# Values estimated by a neural network for possibly hypothetical materials

According to ML-r2SCAN+rVV10, the (-111) facet of ScLiSeS (P-1) has a valence band maximum below the vacuum level of 5.64 eV.

According to ML-r2SCAN, the (001) surface of Ti3Mn2Se5O20 (P-1) has a valence band maximum below the vacuum level of 5.57 eV.

At the ML-r2SCAN+rVV10 level, the (001) facet of Hf11LiCs3Te24 (P-1) shows a valence band maximum below the vacuum level of 3.72 eV.

At the ML-r2SCAN level, the (211) surface of La2Re2O7 (Fd-3m) shows a valence band maximum below the vacuum level of 3.49 eV.

At the ML-r2SCAN level, the (001) facet of Mn2GeO5 (I41/a) shows a valence band maximum below the vacuum level of 6.41 eV.

At the ML-r2SCAN level, the (001) facet of WScNiKO6 (P4/nmm) shows a valence band maximum below the vacuum level of 3.92 eV.

According to ML-r2SCAN+D4, the (0001) facet of cadmium selenide (P63/mmc) has a valence band maximum below the vacuum level of 5.96 eV.

According to ML-r2SCAN+U+rVV10, the (010) surface of Bi2MoO6 (C2/c) has a valence band maximum below the vacuum level of 6.73 eV.